Machine-learning estimates, not calculations

1. fcc Pt, diffusion of the H_{Pt}-V_{Pt} complex: estimated r²SCAN migration barrier 0.59 eV
2. tetragonal SrTiO₃, diffusion of interstitial nickel, q = +2: ML-r²SCAN migration barrier 1.42 eV
3. YF3 [Pnma], Pd migration by the interstitial mechanism, orthorhombic, charge +2: ML-predicted HSE migration barrier 1.87 eV
4. zinc blende ZnSe, diffusion of the Be_{Zn}-V_{Zn} complex, q = -2: surrogate r²SCAN migration barrier 1.47 eV
5. 4H-SiC, diffusion of the Ba_{Si}-V_{Si} complex, q = +2: ML-HSE migration barrier 5.64 eV
6. AlN [P63mc], Re migration by the interstitial mechanism, wurtzite, charge +3: surrogate r²SCAN migration barrier 2.24 eV
7. bulk 2H-WS₂, diffusion of interstitial indium, q = +3: ML-predicted r²SCAN migration barrier 1.34 eV
8. ordered zinc blende Si₀.₅Ge₀.₅, diffusion of interstitial vanadium, q = 0: estimated HSE migration barrier 1.36 eV
9. ordered zinc blende In₀.₅Ga₀.₅As, diffusion of interstitial tungsten, q = +2: estimated r²SCAN migration barrier 0.96 eV
10. zinc blende BN, diffusion of the Lu_{B}-V_{B} complex, q = -3: estimated r²SCAN migration barrier 3.68 eV
11. diamond-cubic Si, diffusion of interstitial gold, q = -1: surrogate r²SCAN migration barrier 0.58 eV
12. rutile TiO₂, diffusion of the F_{O}-V_{O} complex, q = +1: surrogate r²SCAN migration barrier 1.8 eV
13. α-quartz GeO₂, diffusion of interstitial boron, q = +1: ML-estimated HSE migration barrier 1.72 eV
14. BeO [P63mc], Bi migration by the interstitial mechanism, wurtzite, charge -1: ML-r²SCAN migration barrier 1.57 eV
15. corundum Al₂O₃, diffusion of interstitial antimony, q = +3: ML-HSE migration barrier 2.91 eV
16. zinc blende GaP, diffusion of interstitial platinum, q = 0: ML-r²SCAN migration barrier 0.65 eV
17. fluorite-type NiSi₂, diffusion of the Cd_{Ni}-V_{Ni} complex: ML-predicted r²SCAN migration barrier 3.49 eV
18. GaN [P63mc], Ni migration by the interstitial mechanism, wurtzite, charge +1: ML-predicted HSE migration barrier 0.85 eV
19. In2O3 [Ia-3], Ti migration by the interstitial mechanism, bixbyite, charge +2: ML-estimated HSE migration barrier 1.51 eV
20. diamond-cubic Ge, diffusion of interstitial iron, q = +3: surrogate r²SCAN migration barrier 0.63 eV
21. diamond-cubic C, diffusion of interstitial silver, q = +1: ML-predicted r²SCAN migration barrier 2.5 eV
22. bulk 2H-MoS₂, diffusion of interstitial nickel, q = +1: ML-estimated HSE migration barrier 0.71 eV
23. rock salt MgO, diffusion of interstitial antimony, q = +3: estimated r²SCAN migration barrier 2.17 eV
24. rock salt TiN, vacancy-assisted diffusion of substitutional K on Ti sites: ML-estimated r²SCAN migration barrier 3.76 eV
25. zinc blende GaSb, diffusion of the Si_{Ga}-V_{Ga} complex, q = 0: ML-estimated r²SCAN migration barrier 1.72 eV
26. InP [F-43m], Mo migration by the interstitial mechanism, zinc-blende, charge +4: ML-predicted r²SCAN migration barrier 1.88 eV
27. GaAs [F-43m], F migration by the vacancy mechanism, zinc-blende, on As's site, paired with a vacancy of As, charge -1: ML-predicted r²SCAN migration barrier 2.65 eV
28. cuprite Cu₂O, diffusion of interstitial palladium, q = +1: ML-estimated r²SCAN migration barrier 0.64 eV